Q: What does ML-r2SCAN with HSE06 band edges give for 3C-SiC(100) with an IrGa overlayer (remark: this method failed a lab check)?
A: The electron barrier is 0.7 eV.

Q: What does ML-r²SCAN give for a (100)-oriented ScHO surface (Pnma, #62)?
A: The ionization energy is 6.0 eV.